Predictions of a model fitted to DFT for possibly hypothetical materials:

Within an ML model of a learned potential, Si–Al–Sr–O glass (27.6 at.% Si, 4.9 at.% Al, 2.4 at.% Sr and 65 at.% O) is found to have a mass density (ρ) of 2.41 g/cc.

Al–Mg–O–N glass (28.2 at.% Al, 15.9 at.% Mg, 51.5 at.% O and 4.5 at.% N) was studied in an ML model of a learned potential, where its mass density (ρ) equals 2.87 g/cc.